# Neural-network predictions (not first-principles results)

amorphous SiO2/HfO2 stack with an oxide layer whose cations are 75% neodymium and 25% lutetium by ML-r²SCAN (remark: a learned potential made the glass; this method failed a lab check; the HfO2 is largely crystalline) → threshold shift -0.50 V
Cr7Sn2CSe18 in Fdd2, no. 43 by ML-HSE → predicted band gap 0.2 eV
RbSbS2 in P-1 by ML-r2SCAN+rVV10 → shear modulus 11 GPa
Hf3Ti6P8W3N4 in P63/mmc by ML-r²SCAN → phonon-limited resistivity at 300 K 95 μΩ cm